# Values estimated by a neural network for known or invented materials

La in Ti at 800 K / ML-r²SCAN / free energy change per solute atom on segregation from the bulk to grain boundaries: -0.42 eV
Ca4Mg7N7NaO (space group P3m1) / ML-r²SCAN / bulk elastic modulus: 104 GPa
Zn21Cd7Ga2TeSe29 (space group P63mc), neutral Zn vacancy, Zn-rich / ML-r2SCAN+rVV10 / defect formation energy: 1.09 eV
non-crystalline Sn0.29In0.28Zn0.21Ga0.22Ox / ML-r²SCAN (remark: a learned potential made the glass) / total dielectric constant (electronic + ionic): 14.5